# Neural-network predictions for materials that may not exist

Pd12Ga3Sb (P4/mmm) / ML-r2SCAN (remark: without LO-TO splitting) / ω_max(Γ) 225 cm⁻¹
junction between AlAsP (P fraction 0.1875) and SiSn (Sn fraction 0.125), strained to Ge (110) / ML-HSE06 + SOC (remark: this method failed a lab check) / conduction band offset ΔEc (positive if lower in the first layer) -0.27 eV
Nb5Cu4Ni6(130) surface (Cmmm) / ML-RPBE / energy of adsorption of OH (GGA-RPBE) -1.44 eV
NaVO3 (Cmcm) / ML-HSE06, on the structure from r2SCAN+U / electronic contribution to the dielectric constant 3.01
Cs2BeSe2 (Cmmm) / ML-HSE06 / predicted VBM–CBM gap 3.39 eV
Mg-terminated KMgF3 (001) (cubic perovskite type)/Fe (110) interface / ML-r2SCAN+rVV10 with HSE06 band edges / Ec − EF at the interface 4.21 eV
ZrSi2 (010)/rhombohedral Al2O3 (11-23) interface / ML-r2SCAN+rVV10 (remark: this method failed a lab check) / work per unit area to separate the interface into two free surfaces 1.99 J/m2
junction between GaAsSb (Sb fraction 0.5625) and GaP, strained to GaSb (110) / ML-HSE06 + SOC (remark: this method failed a lab check) / valence band offset ΔEv (positive if lower in the second layer) 0.36 eV
Zr0.7Lu0.3O1.85/GaP gate stack / ML-r2SCAN with hybrid band edges (remark: a learned potential made the glass; this method failed a lab check) / conduction band offset ΔEc (positive if lower in the semiconductor) 1.14 eV
GaVO4 (P2/c), single Ga ↔ V site swap, charge: 0 / ML-r2SCAN / close anti-site pair energy 0.85 eV
Ca2RuSn2 (C2/m), neutral missing Sn atom, Sn-rich / ML-r2SCAN / E_form 2.35 eV
Hf4CO5(001) surface (C2/m) / ML-BEEF-vdW, on RPBE's structures / adsorption energy ΔE_H calculated with the BEEF-vdW functional -0.47 eV